1. vacancy-ordered double perovskite Rb2PtI6: ML-r2SCAN and r2SCAN+rVV10 ε(0) 8
2. UPt2Sn2 in C2/m, no. 12: ML-r2SCAN Drude plasma energy ħΩ_p 2.6 eV
3. PdBi2 deposited on GaSb(001): ML-r2SCAN interfacial energy 0.6 J/m^2
4. PtAl2 deposited on GaSb(110): ML-r2SCAN with HSE06 band edges (remark: this method failed a lab check) barrier height ΦBn 0.4 eV
5. RhO2 deposited on 6H-SiC(0001): ML-r2SCAN interfacial energy -4.8 J/m^2
6. IrO2(110) contact to 1L-PtS2: ML-r2SCAN+rVV10 with HSE06 band edges (remark: this method failed a lab check) barrier height ΦBn 1.4 eV
7. CsAs4N6I in P6/mmm, no. 191: ML-r2SCAN+rVV10 (remark: without LO-TO splitting) maximum zone-center phonon frequency (no LO-TO splitting) 1326 cm^-1
8. As33Sb19Si14Te34 glass: an ML model of a learned potential mass density 5.1 g/cc
9. HoCo2Si2 in I4/mmm, no. 139, (1 0 5)-oriented surface: ML-r2SCAN WF 3.9 eV
10. NbBr4 in C2/m, no. 12, (4 0 1)-oriented surface, from the bulk band edges: ML-r2SCAN+rVV10 valence band maximum below the vacuum level 6.3 eV
11. Zn3BeSi2O8 in C2, (001) surface: ML-r2SCAN valence band maximum below the vacuum level 7.2 eV
12. Cr(110)/MgF2(110) stack: ML-r2SCAN+rVV10 (remark: this method failed a lab check) separation work 0.8 J/m^2
13. F16Se84 glass: ML-r2SCAN+rVV10 (remark: a learned potential made the glass) mass density 4.2 g/cc
14. Ca2Mg3Cr2 in C2/m, no. 12: ML-r2SCAN shear modulus G 22 GPa
15. RaNi(SO4)2 in C2/m, no. 12: ML-r2SCAN+U estimated band gap 4.5 eV
16. LaRhO3 in Cm, no. 8: ML-PBEsol+U electronic dielectric constant 11